* Ag2In2SeS3 (space group C2), Sm on Ag's site: ML-r2SCAN+rVV10 with HSE06 band edges (remark: further charges may be stable; 4f levels left out) trap level E<sub>t</sub> − E<sub>v</sub> (1+/0) 1.4 eV
* Ga<sub>6</sub>Ca<sub>3</sub>Sb<sub>2</sub>S<sub>14</sub> (space group Pc), gallium self-interstitial: ML-r2SCAN+rVV10 with HSE06 band edges (remark: further charges may be stable) trap level E<sub>t</sub> − E<sub>v</sub> (1+/0) 2.1 eV
* V2O5 (space group Pnma), Sr on V's site: ML-r2SCAN+rVV10 with HSE06 band edges (remark: further charges may be stable) trap level E<sub>t</sub> − E<sub>v</sub> (1+/0) 1.5 eV
* TaCuO<sub>3</sub> (space group C2/m), hydrogen in an interstitial position: ML-HSE06 (remark: further charges may be stable) trap level E<sub>t</sub> − E<sub>v</sub> (1+/0) 1.8 eV
* Hf7ZrO16 (space group P-1), Co on Zr's site: ML-HSE06 (remark: further charges may be stable) trap level E<sub>t</sub> − E<sub>v</sub> (1+/0) 0.3 eV
* cubic indium nitride, nitrogen monovacancy: ML-r2SCAN with HSE06 band edges (remark: further charges may be stable) trap level E<sub>t</sub> − E<sub>v</sub> (1+/0) 0.5 eV
* CuLiCO<sub>3</sub> (space group P2<sub>1</sub>/c), gallium in an interstitial position: ML-r2SCAN with HSE06 band edges (remark: further charges may be stable) trap level E<sub>t</sub> − E<sub>v</sub> (1+/0) 1.4 eV
* SiC (space group P63mc), P on Si's site: ML-HSE06 (remark: further charges may be stable) trap level E<sub>t</sub> − E<sub>v</sub> (1+/0) 3.0 eV
* NaAuI<sub>4</sub>O<sub>12</sub> (space group P1), hydrogen in an interstitial position: ML-HSE06 (remark: further charges may be stable) trap level E<sub>t</sub> − E<sub>v</sub> (1+/0) 2.6 eV
* LiCuO (space group I4/mmm), Pu on Cu's site: ML-r2SCAN with HSE06 band edges (remark: further charges may be stable) trap level E<sub>t</sub> − E<sub>v</sub> (1+/0) 1.9 eV
* CaY2S4 (space group Pnma), P on S's site: ML-r2SCAN with HSE06 band edges (remark: further charges may be stable) trap level E<sub>t</sub> − E<sub>v</sub> (1+/0) 0.8 eV
* SnBeAg<sub>2</sub>Se<sub>4</sub> (space group I-4), barium atom occupying a silver lattice site: ML-r2SCAN+rVV10 with HSE06 band edges (remark: further charges may be stable) trap level E<sub>t</sub> − E<sub>v</sub> (1+/0) 1.4 eV
* NbTa<sub>3</sub>Li<sub>4</sub>O<sub>12</sub> (space group R3), vanadium atom occupying a tantalum lattice site: ML-HSE06 (remark: further charges may be stable) trap level E<sub>t</sub> − E<sub>v</sub> (1+/0) 1.3 eV
* CdBe<sub>3</sub>S<sub>4</sub> (space group Pmn2<sub>1</sub>), sulfur-on-cadmium antisite: ML-r2SCAN with HSE06 band edges (remark: further charges may be stable) trap level E<sub>t</sub> − E<sub>v</sub> (1+/0) 0.9 eV
* indium borate (InBO<sub>3</sub>) (space group R-3), boron self-interstitial: ML-HSE06 (remark: further charges may be stable) trap level E<sub>t</sub> − E<sub>v</sub> (1+/0) 4.3 eV
* copper vanadium selenide (Cu<sub>3</sub>VSe<sub>4</sub>) (space group P-43m), molybdenum atom occupying a vanadium lattice site: ML-r2SCAN with HSE06 band edges (remark: further charges may be stable) trap level E<sub>t</sub> − E<sub>v</sub> (1+/0) 1.0 eV
* AuCuS (space group Cmme), sulfur monovacancy: ML-DD-RSH-CAM (remark: further charges may be stable) trap level E<sub>t</sub> − E<sub>v</sub> (1+/0) 0.1 eV
* pyrite-type SiN<sub>2</sub>, carbon atom occupying a nitrogen lattice site: ML-r2SCAN with HSE06 band edges (remark: further charges may be stable) trap level E<sub>t</sub> − E<sub>v</sub> (1+/0) 0.6 eV
* CuSrAs (space group P6<sub>3</sub>/mmc), oxygen atom occupying an arsenic lattice site: ML-HSE06 (remark: further charges may be stable) trap level E<sub>t</sub> − E<sub>v</sub> (1+/0) 0.1 eV
* NbO(PO4) (space group P4/n), interstitial H: ML-r2SCAN+rVV10 with HSE06 band edges (remark: further charges may be stable) trap level E<sub>t</sub> − E<sub>v</sub> (1+/0) 3.7 eV
* Be<sub>5</sub>TeS<sub>4</sub> (space group R3m), sulfur self-interstitial: ML-HSE06 (remark: further charges may be stable) trap level E<sub>t</sub> − E<sub>v</sub> (1+/0) 0.0 eV
* HgBaTe<sub>2</sub> (space group P2<sub>1</sub>/c), barium self-interstitial: ML-r2SCAN+rVV10 with HSE06 band edges (remark: further charges may be stable) trap level E<sub>t</sub> − E<sub>v</sub> (1+/0) 1.3 eV
* Be<sub>2</sub>MgSe<sub>3</sub> (space group Cc), magnesium-on-selenium antisite: ML-HSE06 (remark: further charges may be stable) trap level E<sub>t</sub> − E<sub>v</sub> (1+/0) 2.5 eV
* hafnium diselenide (HfSe<sub>2</sub>) (space group P-3m1), hydrogen in an interstitial position: ML-HSE06 (remark: further charges may be stable) trap level E<sub>t</sub> − E<sub>v</sub> (1+/0) 1.1 eV